Approximate values from a learned model for materials that may not exist (not first-principles results).

At the ML-DFT-HSE06 level, LiCl$_5$ in Cm (remark: without LO-TO splitting) shows a highest Γ-point phonon frequency of 458 cm-1.
At the ML-DFT-r2SCAN level, C$_{17}$H$_{13}$N$_3$O in P$\bar{1}$ shows a direction-averaged coefficient of linear thermal expansion (CLTE) at room temperature of 21 10⁻⁶/K.